Within ML-r2SCAN+rVV10, the (01-18) surface of Rb4Ag13 in R-3m is found to have a work function φ of 2.84 eV.
Within ML-r2SCAN meta-GGA, the (0 0 1) surface plane of CaTiRuSi2 (calcium titanium ruthenium silicide) in I-4m2, tetragonal is found to have a work function φ of 2.40 eV.
Within ML-r2SCAN meta-GGA, the (1 0 2) surface plane of OPTcTm in P4/nmm, tetragonal is found to have a work function φ of 3.93 eV.
The (100) surface of YSc12Zr5 in C2/m was studied in ML-r2SCAN meta-GGA, where its work function φ equals 3.11 eV.
Within ML-r2SCAN+rVV10, the (0001) surface plane of NiRh2Sb3 (nickel rhodium antimonide) in P6_3/mcm, hexagonal is found to have a work function φ of 4.56 eV.
The (0 1 0) surface plane of HfSSi in Immm, orthorhombic was studied in ML-r2SCAN+rVV10, where its work function φ equals 4.67 eV.
Within ML-r2SCAN meta-GGA, the (0001) surface of Ca2Rh3Ge in R-3m is found to have a work function φ of 2.69 eV.
The (21-31) surface plane of Co3Mg4 intermetallic in R-3m, rhombohedral was studied in ML-r2SCAN meta-GGA, where its work function φ equals 3.60 eV.
Within ML-r2SCAN meta-GGA, the (0 0 1) surface plane of Pt2IrPd2 intermetallic in P2/m, monoclinic is found to have a work function φ of 5.08 eV.
The (1 1 1) surface plane of Ti5N2 (titanium nitride) in C2/c, monoclinic was studied in ML-r2SCAN meta-GGA, where its work function φ equals 3.38 eV.
The (10-10) surface of Fe3P2Ge in P-3m1 was studied in ML-r2SCAN meta-GGA, where its work function φ equals 4.87 eV.
Within ML-r2SCAN meta-GGA, the (1 0 0) surface plane of Pd5Ga intermetallic in C2/m, monoclinic is found to have a work function φ of 4.83 eV.